Values estimated by a neural network for known or invented materials (not calculations)

When Zr3Sc3CoSn7Pd6 (P4mm, tetragonal) is calculated with ML-DFT-r2SCAN, the crystal binding energy relative to isolated atoms is 4.76 eV/atom.
When the barium yttrium osmium selenide Ba4YOs3Se12 (Im-3m, cubic) is calculated with ML-DFT-r2SCAN, the crystal binding energy relative to isolated atoms is 4.55 eV/atom.
When the europium yttrium manganese nitride EuY2MnN4 (Cmcm, orthorhombic) is calculated with ML-DFT-r2SCAN, the crystal binding energy relative to isolated atoms is 5.50 eV/atom.
We ran ML-r²SCAN+rVV10 on the cesium manganese oxide Cs2MnO2 (Ibam, orthorhombic) and found that its crystal binding energy relative to isolated atoms is 3.81 eV/atom.
When Nb3Te2PAu3O (P2/m, monoclinic) is calculated with ML-r²SCAN+rVV10, the crystal binding energy relative to isolated atoms is 5.06 eV/atom.
We ran ML-DFT-r2SCAN on intermetallic TiCuInGa (Pmmm, orthorhombic) and found that its crystal binding energy relative to isolated atoms is 3.72 eV/atom.
We ran ML-DFT-r2SCAN on LiAuOsSi (F-43m) and found that its crystal binding energy relative to isolated atoms is 4.65 eV/atom.
When Be2Si2SbP3 (C2, monoclinic) is calculated with ML-DFT-r2SCAN, the crystal binding energy relative to isolated atoms is 3.98 eV/atom.
When Ba7SrGa5AgTe17 (P-1, triclinic) is calculated with ML-r²SCAN+rVV10, the crystal binding energy relative to isolated atoms is 3.79 eV/atom.
We ran ML-DFT-r2SCAN on the rhodium platinum silicide Rh4PtSi2 (R-3m, rhombohedral) and found that its crystal binding energy relative to isolated atoms is 5.88 eV/atom.
When intermetallic Zr2TaNi (P4/mmm, tetragonal) is calculated with ML-DFT-r2SCAN, the crystal binding energy relative to isolated atoms is 6.14 eV/atom.
We ran ML-DFT-r2SCAN on intermetallic SrPtGa4 (Pmma, orthorhombic) and found that its crystal binding energy relative to isolated atoms is 3.71 eV/atom.
We ran ML-r²SCAN+rVV10 on Ag10H11AuIN3 (P-1, triclinic) and found that its crystal binding energy relative to isolated atoms is 2.95 eV/atom.
When intermetallic Mn2CoAl (Pnma, orthorhombic) is calculated with ML-DFT-r2SCAN, the crystal binding energy relative to isolated atoms is 3.90 eV/atom.
We ran ML-DFT-r2SCAN on the barium bismuth rhodium oxide Ba2BiRhO6 (Fm-3m, cubic) and found that its crystal binding energy relative to isolated atoms is 4.75 eV/atom.
When the lutetium boride LuB (P3m1, trigonal) is calculated with ML-DFT-r2SCAN, the crystal binding energy relative to isolated atoms is 5.82 eV/atom.